ML estimates for possibly hypothetical materials

compound, space group, method, P-wave velocity V_P [km/s]
PdZnMo, "I4mm, no. 107", ML-r²SCAN, 5.37
Ga3Ru4Mn, "Pca2_1, no. 29", ML-r²SCAN, 5.88
As2OS2, "R-3m, no. 166", ML-r2SCAN+rVV10, 4.06
MgZr2Ga2, P4/mbm, ML-r²SCAN, 5.78
FeYP2, "Pnma, no. 62", ML-r²SCAN, 6.16
NaY(SO4)2, I-4, ML-r²SCAN, 6.00
AlYCo2, "Fm-3m, no. 225", ML-r²SCAN, 5.32
AlCo6Ta, "P4/mmm, no. 123", ML-r²SCAN, 5.58